Estimates from a network trained on simulations for possibly hypothetical materials.

ML-r²SCAN+SOC predicts that AlRh2Ti2Sb (space group No. 122) has a conduction-band spin splitting of 0 meV.

ML-r²SCAN+SOC gives C8H16Cl2O2Mn (space group No. 7) a conduction-band spin splitting of 0 meV.

ML-r²SCAN+SOC gives KSi2Se4 (space group No. 8) a conduction-band spin splitting of 2 meV.

ML-r²SCAN+SOC predicts that LaSeF (space group No. 129) has a conduction-band spin splitting of 0 meV.

ML-r²SCAN+SOC gives SnCu2Sc4Zr2Te2O17 (space group No. 2) a conduction-band spin splitting of 0 meV.

ML-r²SCAN+SOC gives Sr4As2IBr (space group R-3m) a conduction-band spin splitting of 0 meV.

ML-r²SCAN+SOC predicts that V2BaSr2O8 (space group No. 166) has a conduction-band spin splitting of 0 meV.

ML-r²SCAN+SOC predicts that LiNbTiO5 (space group C2/c) has a conduction-band spin splitting of 0 meV.

ML-r²SCAN+SOC gives CsBaScHf3O9 (space group P21/c) a conduction-band spin splitting of 0 meV.

ML-r²SCAN+SOC gives ZnFr2Po2 (space group No. 72) a conduction-band spin splitting of 0 meV.

ML-r²SCAN+SOC gives Fr2Cs2Na4Ge18Pb3 (space group No. 198) a conduction-band spin splitting of 1 meV.

ML-r²SCAN+SOC gives MgCaClF3 (space group No. 129) a conduction-band spin splitting of 0 meV.

ML-r²SCAN+SOC predicts that Mg2TaNbZn2Ga2O12 (space group P21/c) has a conduction-band spin splitting of 0 meV.

ML-r²SCAN+SOC predicts that LaS2H2I (space group No. 11) has a conduction-band spin splitting of 0 meV.

ML-r²SCAN+SOC gives AlP3N6 (space group No. 206) a conduction-band spin splitting of 0 meV.

ML-r²SCAN+SOC predicts that La4Sn7WO23 (space group P3c1) has a conduction-band spin splitting of 0 meV.